# Surrogate-model predictions (not simulated directly)

* SnHfSrS5 in Imma: ML-r2SCAN and r2SCAN+rVV10 electronic dielectric constant 6.7
* AlBiO3 in P21/c: ML-r2SCAN ε_elec from r2SCAN 4.2
* Zn2Cu3O5 in P-1: ML-r2SCANh electronic dielectric constant 5.3
* TlRbGeS3 in C2/m: ML-r2SCAN ε_elec from r2SCAN 4.8
* UNd6O12 in R-3: ML-r2SCAN ε_elec from r2SCAN 4.2
* ZrW2O8 (zirconium tungstate) in C2/c: ML-HSE06 electronic dielectric constant 4.1
* Bi6LaSbS12 in P21/m: ML-HSEsol electronic dielectric constant 11
* TaCa3As3O in Pnma: ML-HSE06 electronic dielectric constant 7.0